Surrogate-model predictions

{"compound": "fluorite CaF2", "system": "N_F-P_Ca complex", "method": "estimated HSE06", "remark": "shallow levels aren't counted", "ε(+4/+3) referenced to the valence band edge [eV]": 1.51}
{"compound": "Si2N2O", "space_group": "Cmc21", "system": "Ti migration by the interstitial mechanism, orthorhombic, charge 0", "method": "ML-estimated HSE06", "long-range migration barrier [eV]": 0.73}
{"compound": "sapphire (Al2O3)", "system": "nearest-neighbour configuration of the O vacancy and interstitial Fe", "method": "ML-estimated HSE06", "remark": "shallow levels aren't counted", "+3/+2 level relative to the VBM [eV]": 2.26}
{"compound": "SiC", "space_group": "P63mc", "system": "+1 state of Sc_C–V_C pair, 4H", "method": "ML-estimated r2SCAN", "migration barrier [eV]": 5.26}
{"compound": "bixbyite In2O3", "system": "complex of K at an In site and substitutional Si on the In sublattice", "method": "ML-predicted HSE06", "fixed-charge binding energy for K_In(-2) + Si_In(+1) → K_In–Si_In(-1) [eV]": 1.31}
{"compound": "zinc-blende GaAs", "system": "mobile interstitial Pd in the +2 charge state", "method": "ML-r2SCAN", "energy barrier for diffusion (excluding formation) [eV]": 0.66}
{"compound": "zinc-blende InP", "system": "nearest-neighbor pair of a N atom occupying a P site and F replacing a P atom", "method": "ML-estimated HSE06", "remark": "shallow levels aren't counted", "+1/0 thermodynamic level (from VBM) [eV]": 0.94}
{"compound": "InGaZnO4", "space_group": "P2/m", "system": "Al on Zn's site next to Ta on Zn's site, an ordered alloy", "method": "surrogate HSE06", "remark": "shallow levels aren't counted", "+4/+3 level, VBM-referenced [eV]": 2.15}